Estimates for ideal, clean interfaces

1. MoS2 (0001) [P63/mmc] with a TaNi2 (112) [I4/mmm] overlayer: estimated r²SCAN+rVV10 (remark: this method failed a lab check: work of separation) interfacial work of separation 1.4 J/m²
2. GaF3 (0001) [R-3c] with a Cr2O3 (0001) [R-3c] overlayer: estimated r²SCAN+rVV10 interfacial work of separation 1.3 J/m²
3. Ag2O3 (010) [Fdd2] with a MoTe2 (001) [P21/m] overlayer: estimated r²SCAN+rVV10 (remark: this method failed a lab check: work of separation) interfacial work of separation 1.4 J/m²
4. R-3m Ti8C5(0001) on R-3m B6P(0001): estimated r²SCAN+rVV10 (remark: this method failed a lab check: work of separation) interfacial work of separation 5.9 J/m²